Values estimated by a neural network (not first-principles results):

[ML-r²SCAN+rVV10] amorphous Si60Zr24La16 oxynitride with 63% N (remark: a learned potential made the glass): formation energy = -2.0 eV/atom
[ML-DFT (r2SCAN)] Ge3Sc12Se8Sn4 in I4/mmm, no. 139: plasma frequency = 2.5 eV
[ML-r²SCAN with HSE06 band edges] As4GaIn3 in P-43m, no. 215, C substituting for As (remark: further charges may be stable): transition level above valence band (0/-1) = 0.0 eV
[ML-DFT (r2SCAN)] Cr2Mn11O14 in Pmma, no. 51, (111) surface plane: surface energy = 1.2 J/m2
[ML-DFT (r2SCAN)] C16H10N4O2 in P-1, no. 2 (remark: without LO-TO splitting): highest zone-center phonon = 3258 cm-1
[ML-r²SCAN+rVV10] monolayer HfSe2 on Mg(0001): unrelaxed work of separation = 0.6 J/m²
[ML-r²SCAN+rVV10] 2L-W2GeTe4 (remark: this method failed a lab check): work of separation = 0.34 J/m²
[ML-DFT (r2SCAN)] amorphous Al52Sb48 oxynitride with 39% N (remark: a learned potential made the glass): formation energy = -1.7 eV/atom
[ML-DFT (r2SCAN)] K3Li4Lu7O16Sn in R3m, no. 160, (10-14) surface plane: surface energy = 1.0 J/m2
[an ML model of the study of a defect (r²SCAN+rVV10, against HSE06's band edges)] CuGaSeTe in I2_12_12_1, no. 24, vanadium substituting for Ga (remark: further charges may be stable): defect's formation energy in mid-gap, under the growth that favours it = 0.8 eV
[ML-r²SCAN+rVV10] Sb in R-3m, dilute Fe solute: heat of solution from its element = 1.7 eV
[ML-HSE06, on the structure from r²SCANh] Cu3O3Pd in P4_122, no. 91: electronic permittivity in HSE06 = 7.7
[ML-DFT (r2SCAN)] Mg2NZr2 in P-3m1, no. 164, (0001) surface plane: adsorption energy of H by r2SCAN = -0.3 eV
[ML-r²SCAN+rVV10] LiC(011)/TiW(110) [bcc (110)] junction (remark: this method failed a lab check): work of separation = 2.1 J/m²
[ML-r²SCAN+rVV10] vacancy-ordered double perovskite Br6Cs2Ru: shear modulus = 8 GPa
[ML-DFT (r2SCAN)] amorphous Cu59Si41 oxide (remark: a learned potential made the glass): static dielectric constant = 8
[ML-hybrid DFT (HSE06)] zinc tin antimonide in I-42d, no. 122, Nb substituting for Sn (remark: further charges may be stable): transition level above valence band (0/-1) = 0.3 eV
[ML-r²SCAN and r²SCAN+rVV10] Bi2F12Ni in Pmma, no. 51: static dielectric constant = 5.6
[ML-DFT (r2SCAN)] MnSnTlW in P-3m1, no. 164: bulk modulus = 63 GPa
[ML-DD-RSH-CAM] strontium aluminum tantalate in I4/m, no. 87, Ta on the Al site (remark: further charges may be stable): transition level above valence band (+1/0) = 5.6 eV
[ML-DFT (r2SCAN)] amorphous SiO2/HfO2 with an oxide layer of 50% U and 50% Gd (remark: a learned potential made the glass; this method failed a lab check; the HfO2 is largely crystalline): threshold shift = -0.24 V
[ML-DD-r²SCANH with spin-orbit coupling] GaIn2Rh3Se9 in P3_2, no. 145: predicted band gap = 1.0 eV
[ML-DFT-PBEsol] Ge6La4Ni13V in P4_2/mmc, no. 131: shear modulus = 47 GPa
[ML-DFT (r2SCAN)] amorphous In68Ga17Fe15 oxide (remark: a learned potential made the glass): static dielectric constant = 15